Estimates for ideal, clean interfaces

| crystal | theory | remark | result |
|---|---|---|---|
| F-43m AlAs(110) grown on R-3m RbSmSe2(10-11) | ML-r2SCAN+rVV10 | - | work of separation (WoS) 0.3 J/m^2 |
| P63/mmc Be(0001) grown on P42/mnm CoGa3(111) | ML-r2SCAN+rVV10 | - | work of separation (WoS) 2.2 J/m^2 |
| P-3m1 PtTe2(0001) on I4/mcm W2B(211) | ML-r2SCAN+rVV10 | - | work of separation (WoS) 1.9 J/m^2 |
| Fm-3m InTe(110) grown on I-42m Cu2HgSiTe4(103) | ML-r2SCAN+rVV10 | this method failed a lab check: work of separation | work of separation (WoS) 0.5 J/m^2 |
| Fd-3m LaPt2(110) grown on C2/c Pd5B2(100) | ML-r2SCAN+rVV10 | - | work of separation (WoS) 2.7 J/m^2 |
| Pm-3n Nb3Ge(111) grown on Fm-3m La(111) | ML-r2SCAN+rVV10 | - | work of separation (WoS) 2.8 J/m^2 |
| CoAl(110) deposited on Sr-terminated SrHfO3(101) (orthorhombic perovskite structure) | ML-r2SCAN+rVV10 | this method failed a lab check: a work of adhesion's change between two substrates | interfacial cleavage energy 1.2 J/m^2 |
| P21/c MoO2(100) grown on P63/mmc Sr(0001) | ML-r2SCAN+rVV10 | - | work of separation (WoS) 2.2 J/m^2 |